Surrogate-model predictions

crystal & functional & remark & result \\
\hline
GaGeTe(0001) (R-3m) on SrWO$_{4}$(101) (I4$_{1}$/a) & estimated r²SCAN+rVV10 & - & separation work 0.3 J/m^2 \\
Pt$_{6}$Si$_{5}$(001) (P2$_{1}$/m) on Pd$_{2}$B(010) (Pnnm) & estimated r²SCAN+rVV10 & - & separation work 2.83 J/m^2 \\
Cmcm AgCuS(001) on Fm-3m CaF2(111) & estimated r²SCAN+rVV10 & - & separation work 0.42 J/m^2 \\
I4/mmm Y2BiO2(103) on Pnma Sn2S3(001) & estimated r²SCAN+rVV10 & this method failed a lab check: work of separation & separation work 0.9 J/m^2 \\
I4/mmm TiH2(101) on Pmmn Cu3Ge(100) & estimated r²SCAN+rVV10 & - & separation work 1.95 J/m^2 \\
Sc$_{2}$Se$_{3}$(001) (Fddd) on Cu$_{2}$GeSe$_{3}$(010) (Cc) & estimated r²SCAN+rVV10 & - & separation work 1 J/m^2 \\
SnO$_{2}$(110) (rutile type) with a Ba(110) overlayer & estimated r²SCAN+rVV10 & this method failed a lab check: a work of adhesion's change between two substrates & ideal work of separation (W$_{sep}$) 2.44 J/m^2 \\
P6/mmm LaGa2(10-12) on Pnnm In4Te3(010) & estimated r²SCAN+rVV10 & this method failed a lab check: work of separation & separation work 0.97 J/m^2 \\
LiZn(111) (Fd-3m) on GeSb$_{2}$Te$_{4}$(0001) (R-3m) & estimated r²SCAN+rVV10 & this method failed a lab check: work of separation & separation work 1.08 J/m^2 \\
MoSi$_{2}$(001) (I4/mmm) on ZrSiO$_{4}$(110) (I4$_{1}$/amd) & estimated r²SCAN+rVV10 & this method failed a lab check: work of separation & separation work 1.1 J/m^2 \\
TaB$_{2}$(10-11) (P6/mmm) on KAuO$_{2}$(011) (Pmmm) & estimated r²SCAN+rVV10 & this method failed a lab check: work of separation & separation work 1.55 J/m^2 \\
Zr(0001) (P6$_{3}$/mmc) on V$_{3}$Si(111) (Pm-3n) & estimated r²SCAN+rVV10 & - & separation work 4.3 J/m^2 \\
MgAg(110) (Pm-3m) on CuS$_{2}$(110) (Pa-3) & estimated r²SCAN+rVV10 & - & separation work 1.91 J/m^2 \\
KCl(110) (rock salt type) with a Fe(110) overlayer & estimated r²SCAN+rVV10 & this method failed a lab check: a work of adhesion's change between two substrates & ideal work of separation (W$_{sep}$) 0.63 J/m^2 \\
ZrW$_{2}$(100) (Fd-3m) on LaSb(100) (Fm-3m) & estimated r²SCAN+rVV10 & - & separation work 2.37 J/m^2 \\
Y$_{4}$C$_{5}$(100) (Pbam) on Cu$_{2}$MgSiS$_{4}$(010) (Pmn2$_{1}$) & estimated r²SCAN+rVV10 & this method failed a lab check: work of separation & separation work 0.99 J/m^2 \\